MgCaSrP2 in Cmc2_1, orthorhombic, Al-for-Mg substitution, in the growth that favours it most by ML-r2SCAN with HSE06 band edges (remark: further charges may be stable) -> defect formation energy at the valence band maximum (q = 0) 0.78 eV
HgMgSe2 in P3m1, trigonal, Cr-for-Mg substitution, in the growth that favours it most by ML-r2SCAN+rVV10 with HSE06 band edges (remark: further charges may be stable) -> defect formation energy at the valence band maximum (q = 0) 1.13 eV
Al3Ba3As5 in R-3c, rhombohedral, O-for-As substitution, in the growth that favours it most by ML-r2SCAN+rVV10 with HSE06 band edges (remark: further charges may be stable) -> defect formation energy at the valence band maximum (q = 0) 1.89 eV
Y2C3O9 in I2_13, cubic, Sc-for-Y substitution, in the growth that favours it most by ML-r2SCAN with HSE06 band edges (remark: further charges may be stable) -> defect formation energy at the valence band maximum (q = 0) 0.26 eV
Y4Hf3O12 in P-1, Nb on Y's site, in the growth that favours it most by ML-r2SCAN with HSE06 band edges (remark: further charges may be stable) -> defect formation energy at the valence band maximum (q = 0) 1.39 eV
MgSiAs2 in I-42d, tetragonal, Yb-for-Mg substitution, in the growth that favours it most by ML-r2SCAN with HSE06 band edges (remark: further charges may be stable) -> defect formation energy at the valence band maximum (q = 0) 1.30 eV
Sb4Se3S3 in Pmc2_1, orthorhombic, Ni-for-Sb substitution, in the growth that favours it most by ML-r2SCAN+rVV10 with HSE06 band edges (remark: further charges may be stable) -> defect formation energy at the valence band maximum (q = 0) 1.38 eV
CuSbS3 in R-3, rhombohedral, vacant S site, in the growth that favours it most by ML-r2SCAN+rVV10 with HSE06 band edges (remark: further charges may be stable) -> defect formation energy at the valence band maximum (q = 0) 1.59 eV
BiIn2GaS6 in P21/m, Fe on Ga's site, in the growth that favours it most by ML-r2SCAN+rVV10 with HSE06 band edges (remark: further charges may be stable) -> defect formation energy at the valence band maximum (q = 0) 0.49 eV
YN in Fm-3m, cubic, H interstitial, in the growth that favours it most by ML-r2SCAN with HSE06 band edges (remark: further charges may be stable) -> defect formation energy at the valence band maximum (q = 0) 0.96 eV
ZnMgTe2 in Cm, monoclinic, Mn-for-Mg substitution, in the growth that favours it most by ML-r2SCAN+rVV10 with HSE06 band edges (remark: further charges may be stable) -> defect formation energy at the valence band maximum (q = 0) -0.01 eV
BaCB2O6 in P-1, triclinic, Sr-for-Ba substitution, in the growth that favours it most by ML-r2SCAN with HSE06 band edges (remark: further charges may be stable) -> defect formation energy at the valence band maximum (q = 0) 0.19 eV
Be7HgTe8 in F-43m, cubic, Hg-on-Be antisite, in the growth that favours it most by ML-r2SCAN+rVV10 with HSE06 band edges (remark: further charges may be stable) -> defect formation energy at the valence band maximum (q = 0) 0.13 eV
MnP4 in P-1, Ru on P's site, in the growth that favours it most by ML-r2SCAN with HSE06 band edges (remark: further charges may be stable) -> defect formation energy at the valence band maximum (q = 0) 2.40 eV
InZn2Tm2Cs3Ge4Se8 in Cc, monoclinic, Br-for-Se substitution, in the growth that favours it most by ML-r2SCAN+rVV10 with HSE06 band edges (remark: further charges may be stable) -> defect formation energy at the valence band maximum (q = 0) 1.44 eV
ZrHfNi2S6 in I-42d, tetragonal, vacant S site, in the growth that favours it most by ML-r2SCAN+rVV10 with HSE06 band edges (remark: further charges may be stable) -> defect formation energy at the valence band maximum (q = 0) 2.15 eV
Ga2Ba4O7 in P2_1/c, monoclinic, vanadium-for-Ga substitution, in the growth that favours it most by ML-r2SCAN with HSE06 band edges (remark: further charges may be stable) -> defect formation energy at the valence band maximum (q = 0) 1.01 eV
AsP5 in Cm, monoclinic, C-for-P substitution, in the growth that favours it most by ML-r2SCAN+rVV10 with HSE06 band edges (remark: further charges may be stable) -> defect formation energy at the valence band maximum (q = 0) 2.05 eV
Nb3AlO9 in C2/c, monoclinic, H interstitial, in the growth that favours it most by ML-r2SCAN with HSE06 band edges (remark: further charges may be stable) -> defect formation energy at the valence band maximum (q = 0) 1.48 eV
AlGaAg2Se4 in I-4, tetragonal, Mg-for-Ga substitution, in the growth that favours it most by ML-r2SCAN+rVV10 with HSE06 band edges (remark: further charges may be stable) -> defect formation energy at the valence band maximum (q = 0) 1.08 eV
K2AgNbS4 in Fddd, Mn on Nb's site, in the growth that favours it most by ML-r2SCAN+rVV10 with HSE06 band edges (remark: further charges may be stable) -> defect formation energy at the valence band maximum (q = 0) 0.95 eV
Al2Sn(BO3)2F2 in I41/amd, Ga on Sn's site, in the growth that favours it most by ML-r2SCAN with HSE06 band edges (remark: further charges may be stable) -> defect formation energy at the valence band maximum (q = 0) 2.07 eV
Zn3S2Se in Cc, monoclinic, S-on-Zn antisite, in the growth that favours it most by ML-r2SCAN+rVV10 with HSE06 band edges (remark: further charges may be stable) -> defect formation energy at the valence band maximum (q = 0) 2.75 eV
SnCu2BaS4 in P3_121, trigonal, Al-for-Sn substitution, in the growth that favours it most by ML-r2SCAN with HSE06 band edges (remark: further charges may be stable) -> defect formation energy at the valence band maximum (q = 0) 0.81 eV
CaSr3O4 in Cmmm, orthorhombic, Dy-for-Ca substitution, in the growth that favours it most by ML-r2SCAN with HSE06 band edges (remark: further charges may be stable) -> defect formation energy at the valence band maximum (q = 0) 0.68 eV
La3LiGeS7 in P63, Zr on Li's site, in the growth that favours it most by ML-r2SCAN with HSE06 band edges (remark: further charges may be stable) -> defect formation energy at the valence band maximum (q = 0) 2.43 eV
CdAg2GeS4 in Pmn2_1, orthorhombic, N-for-S substitution, in the growth that favours it most by ML-r2SCAN with HSE06 band edges (remark: further charges may be stable) -> defect formation energy at the valence band maximum (q = 0) 3.18 eV
SnZnAsP in Cc, monoclinic, Sn-on-Zn antisite, in the growth that favours it most by ML-r2SCAN with HSE06 band edges (remark: further charges may be stable) -> defect formation energy at the valence band maximum (q = 0) 1.80 eV
ZnYAsO in R-3m, rhombohedral, Sm-for-Y substitution, in the growth that favours it most by ML-r2SCAN with HSE06 band edges (remark: further charges may be stable) -> defect formation energy at the valence band maximum (q = 0) 0.03 eV
Mo2ZrS8 in C2/m, monoclinic, native S interstitial, in the growth that favours it most by ML-r2SCAN+rVV10 with HSE06 band edges (remark: further charges may be stable) -> defect formation energy at the valence band maximum (q = 0) 0.80 eV
WTe2 in P6_3/mmc, hexagonal, H interstitial, in the growth that favours it most by ML-r2SCAN+rVV10 with HSE06 band edges (remark: further charges may be stable) -> defect formation energy at the valence band maximum (q = 0) 1.54 eV
ZrZnO3 in Pnma, orthorhombic, vacant Zr site, in the growth that favours it most by ML-r2SCAN with HSE06 band edges (remark: further charges may be stable) -> defect formation energy at the valence band maximum (q = 0) 6.49 eV